Approximate values from a learned model for possibly hypothetical materials (not simulated directly)

## KTaO3/K0.5Na0.5TaO3 heterojunction grown on CaZrO3(001)
an ML model of a dielectric-dependent hybrid+SOC results
remark: this method failed a lab check
electron barrier from the first layer into the second: 0.11 eV

## melt-quenched amorphous arsenic-selenium-sulfur (28 at.% As, 47 at.% Se and 25 at.% S)
ML-r2SCAN+D3 results
remark: a learned potential made the glass
formation energy: 0.00 eV/atom

## Cu2Fe3 (No. 139), (211) face
ML-r2SCAN results
work function: 4.32 eV

## NiSi64 (No. 166), Ir substituting for Ni
an ML model of the study of a defect (r2SCAN, against HSE06's band edges) results
remark: further charges may be stable
defect's formation energy in mid-gap, under the growth that favours it: 0.92 eV

## LuW(PO4)3 (R-3)
ML-r2SCAN results
shear modulus: 36.2 GPa

## ordered GaSb0.75As0.25 (No. 215)
ML-r2SCAN+rVV10 results
mean linear thermal expansion at 300 K: 6.6 ppm/K

## Ga2AsP(110) covered by LaPt2
ML-r2SCAN results
interface energy: 0.29 J/m²

## melt-quenched amorphous Ta28.7Pb7.6O31.8N31.8
ML-r2SCAN+rVV10 results
remark: a learned potential made the glass
formation energy: -1.99 eV/atom

## amorphous Al14In16Se70
ML-r2SCAN results
remark: a learned potential made the glass
static dielectric constant: 13.0

## VCa2O4F (No. 15)
ML-HSE06 results
estimated band gap: 5.46 eV

## Pt(001) on NaTaO3(001) (orthorhombic perovskite structure)
ML-r2SCAN+rVV10 with HSE06 band edges results
electron barrier: 0.96 eV

## ZrS2 monolayer supported on ZrN(100)
ML-r2SCAN+rVV10 results
unrelaxed work of separation: 1.95 J/m²

## BiAgO2 (No. 166)
ML-r2SCAN results
static dielectric constant: 29.4

## monolayer SnS on CoSi2(110)
ML-r2SCAN+rVV10 results
unrelaxed work of separation: 1.46 J/m²

## amorphous Al52Si42Ti6 oxide
ML-r2SCAN results
remark: a learned potential made the glass
formation energy: -3.02 eV/atom

## ZrMgN2 (No. 166), Al substituting for Mg
ML-HSE06 results
remark: further charges may be stable
transition level above valence band (+1/0): 2.06 eV

## Ag2BaGeTe3Se (No. 1)
ML-r2SCAN+rVV10 results
hole mass: 0.35 m_e

## melt-quenched amorphous tantalum-carbon (48 at.% Ta and 52 at.% C, ρ = 1.859 g/cm³)
ML-r2SCAN+rVV10 results
remark: a learned potential made the glass
formation energy: -0.23 eV/atom

## amorphous zirconium-boron-phosphorus (81 at.% Zr, 7 at.% B and 12 at.% P)
ML-r2SCAN results
remark: a learned potential made the glass
density: 6.27 g/cm³

## ordered Mg0.25Hg0.75S (No. 215), at T = 300 K
ML-r2SCAN+rVV10 results
isotopically pure lattice thermal conductivity: 0.55 W/(m K)

## NiGeS3 (C2/m)
ML-r2SCAN+rVV10 results
remark: without LO-TO splitting
highest zone-center phonon: 435 cm⁻¹

## Ti3Hf2GaBiPbO16 (No. 2)
ML-r2SCAN results
remark: without LO-TO splitting
highest zone-center phonon: 789 cm⁻¹

## ZrGa2O5 (No. 62), (010) face, from the bulk band edges
ML-HSE06 results
ionization energy: 8.46 eV

## NaSnBr3 (Cmc21)
ML-r2SCAN+rVV10 results
electron effective mass: 0.78 electron masses